{"compound": "SrBeO2 (strontium beryllium oxide)", "space_group": "No. 215", "system": "(221) facet", "method": "ML-r2SCAN", "surface formation energy [J/m^2]": 0.66}
{"compound": "C11H12Br4O", "space_group": "No. 142", "method": "ML-r2SCAN+rVV10", "hole eff. mass [m0]": 7.5}
{"compound": "amorphous Pt64N36 (at.%, density 2.853 g/cm³)", "method": "ML-r2SCAN+rVV10", "remark": "a learned potential made the glass", "E [GPa]": 187}
{"compound": "Nb3Ga/ZnO(0001)", "method": "ML-r2SCAN", "interface energy E_int [J/m^2]": -1.49}